Values estimated by a neural network for real and hypothetical materials (not simulated directly).

| crystal | symmetry | method | result |
|---|---|---|---|
| In8Nb14Pd3Ta7 | P-3m1, #164 | ML-r2SCAN meta-GGA | unscreened plasma frequency 2.66 eV |
| Hf14Cu2Ru15Au3 | P-1 | ML-r2SCAN meta-GGA | unscreened plasma frequency 2.88 eV |
| CoIrAs6 | Pmm2 | ML-r2SCAN, from the Fermi surface | ⟨ωp⟩ 1.21 eV |
| Au3Fe3In4Sn8 | R-3m, #166 | ML-r2SCAN meta-GGA | unscreened plasma frequency 3.09 eV |
| CoGa8Ni | I4/mmm, #139 | ML-r2SCAN meta-GGA | unscreened plasma frequency 4.73 eV |
| CuNb5Rh4 | P4/mmm, #123 | ML-r2SCAN meta-GGA | unscreened plasma frequency 6.27 eV |
| Ca2Pt2Mg | Immm | ML-r2SCAN meta-GGA | unscreened plasma frequency 4.96 eV |
| GaLaNi4 | Cmmm, #65 | ML-r2SCAN meta-GGA | unscreened plasma frequency 3.69 eV |